Estimated by a model fitted to DFT

Crystal, Functional, Remark, Interfacial work of separation [J/m2]
P63/mcm Ti5Si3(10-11) on Cmcm YGe3(010), ML-r2SCAN+rVV10, -, 3.37
Pm-3m Ca3SnO(110) on Cmc21 BaZnF4(010), ML-r2SCAN+rVV10, -, 0.68
P6_3/mmc beryllium(0001)/Pnma strontium hafnate (010) junction, ML-r2SCAN+rVV10, this method failed a lab check: work of separation, 1.21
Fm-3m Cu(110) on P-6m2 InSe(0001), ML-r2SCAN+rVV10, this method failed a lab check: work of separation, 0.93
P-3m1 Ta2C(01-11) on Pbca PdSe2(001), ML-r2SCAN+rVV10, this method failed a lab check: work of separation, 2.1
TiAl(101) on VB(101) (CrB structure), ML-r2SCAN+rVV10, "this method has passed no lab check, and failed one on pairs that react", 4
P6/mmm YGa2(10-11) on Pm-3m HfRu(100), ML-r2SCAN+rVV10, -, 3.62
Pm-3m TmAu(111)/Pm-3m ThRh3(111) junction, ML-r2SCAN+rVV10, -, 3.07